Machine-learning estimates, not calculations

Os(0001) on OsB2(210) (ruthenium diboride structure) by estimated r2SCAN+rVV10 (remark: this method has passed no lab check, and failed one on pairs that react) → work of separation 4.17 J/m²
Hf(10-11)/PrScO₃(100) stack by estimated r2SCAN+rVV10 (remark: this method failed a lab check: work of separation) → work of separation 2.4 J/m²
CoSn(10-10)/Mn₂Au(001) stack by estimated r2SCAN+rVV10 → work of separation 3.16 J/m²
Fm-3m HfN(100) on P6/mmm TiB2(10-11) by estimated r2SCAN+rVV10 → work of separation 2.65 J/m²
Ni₂B(101)/NiB(111) stack by estimated r2SCAN+rVV10 → work of separation 4.76 J/m²
Fm-3m Al(110) on Pm-3m TmTl(110) by estimated r2SCAN+rVV10 → work of separation 1.84 J/m²
MgSiN₂(100)/monoclinic HfO₂(10-1) stack by estimated r2SCAN+rVV10 → work of separation 2.42 J/m²
Zr(10-11)/Ta₅Si₃(110) stack by estimated r2SCAN+rVV10 → work of separation 4.03 J/m²
TiSi(110)/monoclinic MoO₂(10-1) stack by estimated r2SCAN+rVV10 → work of separation 2.29 J/m²
NiB(111)/AgAlS₂(101) stack by estimated r2SCAN+rVV10 (remark: this method failed a lab check: work of separation) → work of separation 1.13 J/m²
cubic La(111)/NiS(02-21) stack by estimated r2SCAN+rVV10 → work of separation 3.31 J/m²
Pm-3m NdCd(100) on I-42m Cu2CdSiTe4(001) by estimated r2SCAN+rVV10 (remark: this method failed a lab check: work of separation) → work of separation 2.15 J/m²